Task: estimate the ML-r2SCAN with HSE06's shift result for glassy Si–B–O–N (35.2 at.% Si, 3.9 at.% B, 29.8 at.% O and 31 at.% N) (remark: a learned potential made the glass; this method failed a lab check).
Answer: estimated Tauc gap 5.03 eV

Task: estimate the ML-r2SCAN with HSE06's shift result for glassy Si29.4Na7.8O62.8 (remark: a learned potential made the glass; this method failed a lab check).
Answer: estimated Tauc gap 6.58 eV

Task: estimate the ML-r2SCAN with HSE06's shift result for glassy BPSeS (atomic ratio B:P:Se:S = 10:17:6:67) (remark: a learned potential made the glass; this method failed a lab check).
Answer: estimated Tauc gap 2.48 eV

Task: estimate the ML-r2SCAN with HSE06's shift result for amorphous Ge82N18 oxide (remark: a learned potential made the glass; this method failed a lab check).
Answer: estimated Tauc gap 4.71 eV

Task: estimate the ML-r2SCAN with HSE06's shift result for glassy Si24.6Na11.5Al3.6O60.3 (remark: a learned potential made the glass; this method failed a lab check).
Answer: estimated Tauc gap 6.12 eV

Q: What does ML-r2SCAN with HSE06's shift give for amorphous Ge19Te30S33Se18 (remark: a learned potential made the glass; this method failed a lab check)?
A: The estimated Tauc gap is 1.15 eV.

Q: What does ML-r2SCAN with HSE06's shift give for glassy La17.9Ti10.2Nb7O64.9 (remark: a learned potential made the glass; this method failed a lab check)?
A: The estimated Tauc gap is 4.57 eV.

Q: What does ML-r2SCAN with HSE06's shift give for glassy InMgTe (atomic ratio In:Mg:Te = 24:12:64) (remark: a learned potential made the glass; this method failed a lab check)?
A: The estimated Tauc gap is 1.11 eV.

Q: What does ML-r2SCAN with HSE06's shift give for amorphous Ge48Al29Sr19Si4 oxide (remark: a learned potential made the glass; this method failed a lab check)?
A: The estimated Tauc gap is 4.75 eV.

Q: What does ML-r2SCAN with HSE06's shift give for amorphous Sn40Al38In12Sb10 oxide (remark: a learned potential made the glass; this method failed a lab check)?
A: The estimated Tauc gap is 2.93 eV.

Task: estimate the ML-r2SCAN with HSE06's shift result for glassy La33.2Si4.7Al1.2O60.9 (remark: a learned potential made the glass; this method failed a lab check).
Answer: estimated Tauc gap 5.16 eV

Q: What does ML-r2SCAN with HSE06's shift give for glassy Zr18.4Mg8.3Hf5.1Si4.3O63.9 (remark: a learned potential made the glass; this method failed a lab check)?
A: The estimated Tauc gap is 5.37 eV.

Q: What does ML-r2SCAN with HSE06's shift give for glassy GeSbTeS (atomic ratio Ge:Sb:Te:S = 40:11:25:24) (remark: a learned potential made the glass; this method failed a lab check)?
A: The estimated Tauc gap is 0.54 eV.

Q: What does ML-r2SCAN with HSE06's shift give for amorphous S70Hf30 oxide (remark: a learned potential made the glass; this method failed a lab check)?
A: The estimated Tauc gap is 6.09 eV.

Q: What does ML-r2SCAN with HSE06's shift give for glassy Hf–La–Si–O–N (19.8 at.% Hf, 15.4 at.% La, 4.3 at.% Si, 38.7 at.% O and 21.8 at.% N) (remark: a learned potential made the glass; this method failed a lab check)?
A: The estimated Tauc gap is 3.57 eV.

Q: What does ML-r2SCAN with HSE06's shift give for glassy Ti25.2Ga4.5La2.8Hf2.1O65.5 (remark: a learned potential made the glass; this method failed a lab check)?
A: The estimated Tauc gap is 4.13 eV.

Q: What does ML-r2SCAN with HSE06's shift give for glassy Ta17.1Ti10Al4O68.8 (remark: a learned potential made the glass; this method failed a lab check)?
A: The estimated Tauc gap is 4.35 eV.

Task: estimate the ML-r2SCAN with HSE06's shift result for melt-quenched amorphous Pb2SnAs2 (remark: a learned potential made the glass; this method failed a lab check).
Answer: estimated Tauc gap 0.61 eV

Q: What does ML-r2SCAN with HSE06's shift give for glassy Ti23.9Ga7.5Ta2.7O65.9 (remark: a learned potential made the glass; this method failed a lab check)?
A: The estimated Tauc gap is 4.12 eV.

Q: What does ML-r2SCAN with HSE06's shift give for glassy Al–Si–B–O–N (22.9 at.% Al, 8.4 at.% Si, 8.8 at.% B, 50.2 at.% O and 9.6 at.% N) (remark: a learned potential made the glass; this method failed a lab check)?
A: The estimated Tauc gap is 5.70 eV.

Q: What does ML-r2SCAN with HSE06's shift give for glassy W16.5Al9.9Y3.6O69.9 (remark: a learned potential made the glass; this method failed a lab check)?
A: The estimated Tauc gap is 4.34 eV.

Task: estimate the ML-r2SCAN with HSE06's shift result for glassy Si–Sr–Al–O–N (31.1 at.% Si, 5.1 at.% Sr, 3.2 at.% Al, 37.6 at.% O and 23 at.% N) (remark: a learned potential made the glass; this method failed a lab check).
Answer: estimated Tauc gap 5.26 eV

Task: estimate the ML-r2SCAN with HSE06's shift result for glassy AlGeSbSe (atomic ratio Al:Ge:Sb:Se = 7:30:27:36) (remark: a learned potential made the glass; this method failed a lab check).
Answer: estimated Tauc gap 0.60 eV

Task: estimate the ML-r2SCAN with HSE06's shift result for glassy Al23Zr10Si4.1O62.8 (remark: a learned potential made the glass; this method failed a lab check).
Answer: estimated Tauc gap 5.57 eV

Task: estimate the ML-r2SCAN with HSE06's shift result for amorphous In6Te59Se35 (remark: a learned potential made the glass; this method failed a lab check).
Answer: estimated Tauc gap 0.64 eV

Q: What does ML-r2SCAN with HSE06's shift give for amorphous Zn35Al29Ba20Si16 oxide (remark: a learned potential made the glass; this method failed a lab check)?
A: The estimated Tauc gap is 4.08 eV.

Task: estimate the ML-r2SCAN with HSE06's shift result for glassy BiSiSe (atomic ratio Bi:Si:Se = 19:42:39) (remark: a learned potential made the glass; this method failed a lab check).
Answer: estimated Tauc gap 1.27 eV

Q: What does ML-r2SCAN with HSE06's shift give for glassy Si–Ta–O–N (29.8 at.% Si, 4.8 at.% Ta, 53 at.% O and 12.4 at.% N) (remark: a learned potential made the glass; this method failed a lab check)?
A: The estimated Tauc gap is 4.31 eV.

Task: estimate the ML-r2SCAN with HSE06's shift result for glassy Si25.1Zn12.4O62.5 (remark: a learned potential made the glass; this method failed a lab check).
Answer: estimated Tauc gap 4.63 eV

Q: What does ML-r2SCAN with HSE06's shift give for amorphous Al50Sr23B23Si4 oxide (remark: a learned potential made the glass; this method failed a lab check)?
A: The estimated Tauc gap is 5.91 eV.

Task: estimate the ML-r2SCAN with HSE06's shift result for glassy Al–Zr–O–N (29.5 at.% Al, 14.5 at.% Zr, 21.3 at.% O and 34.7 at.% N) (remark: a learned potential made the glass; this method failed a lab check).
Answer: estimated Tauc gap 3.50 eV

Task: estimate the ML-r2SCAN with HSE06's shift result for glassy AsSbTe (atomic ratio As:Sb:Te = 40:23:37) (remark: a learned potential made the glass; this method failed a lab check).
Answer: estimated Tauc gap 0.56 eV